Estimates, from a fitted model

# ML-estimated Young's modulus [GPa]; ML-estimated highest phonon frequency [cm⁻¹]; ML-estimated Debye temperature [K]; ML-estimated enthalpy of formation [eV per atom]; ML-estimated thermal conductivity κ [W/(cm K)]
BaAgSn$_{2}$ | 59 164 210 -0.52 0.137
Pr$_{2}$GaN$_{3}$ | 170 631 400 -1.30 0.0297
Ag0.94Pd0.06 | 94 181 230 -0.01 3.07
Fe$_{2.55}$Co$_{0.45}$C | 213 661 450 0.01 0.114
Ti$_{2}$AlC$_{0.6}$N$_{0.4}$ | 286 660 720 -0.93 0.309
trigonal AlSiS$_{2.9}$O$_{0.1}$ (P$\bar{3}$1m) | 61 662 330 -1.07 0.0333
Li$_{2}$GaBO$_{4}$ | 111 1232 570 -2.51 0.062
AlCu$_{3}$N | 161 545 350 -0.19 0.215
HfNi$_{5}$ | 237 326 380 -0.38 0.196
Co$_{5.35}$Pt$_{7.65}$ | 248 232 310 -0.10 0.52
hexagonal Ge$_{2.7}$Co$_{0.3}$ (P6$_{3}$/mmc) | 114 264 320 -0.02 0.168
LaGa1.25Si0.75 | 125 337 380 -0.72 0.0305
Ta2V1.3Si2.7 | 326 506 480 -0.60 0.104
Fe$_{2}$CuAu$_{6}$ | 107 192 190 0.02 0.309
Sc2Ir (Pmmn) | 84 267 240 -0.80 0.118
P$_{13}$Rh | 133 536 490 -0.26 0.093
Gd$_{2}$SrSc$_{0.08}$Al$_{1.92}$O$_{7}$ | 256 743 560 -3.63 0.0298
Hf$_{0.16}$Nb$_{0.84}$B$_{2}$ | 536 831 810 -0.78 0.75
CeYCo10 (P6/mmm) | 128 306 320 -0.16 0.144
Sc$_{2}$AlN | 209 507 610 -1.28 0.317
Hf0.01Ti0.99V | 81 278 270 -0.03 0.175
Ti0.18V0.82C | 474 730 940 -0.62 0.280
Al(MnO)2 | 173 591 520 -2.08 0.063
Mg$_{2}$Sn$_{0.25}$Si$_{0.75}$ | 100 277 500 -0.24 0.0413
La$_{3}$Pt$_{2}$B$_{2}$N$_{3}$ | 174 1061 290 -1.33 0.107
cubic Pt$_{0.44}$Rh$_{0.56}$ (Fm$\bar{3}$m) | 289 219 360 -0.02 0.85
Zr$_{0.13}$Ti$_{0.87}$B$_{2}$ | 556 879 1100 -1.08 0.97
CeFeSb$_{3}$ | 104 230 240 -0.59 0.0137
Y$_{2}$AlPO$_{7}$ | 203 1074 600 -3.54 0.0298
Cu$_{2}$Ga$_{0.2}$Ge$_{0.8}$Se$_{3}$ | 59 288 250 -0.33 0.0166
Ti0.33V0.67C | 480 711 920 -0.69 0.287
V$_{8}$Ti$_{2}$IrC$_{9}$ | 367 771 690 -0.62 0.135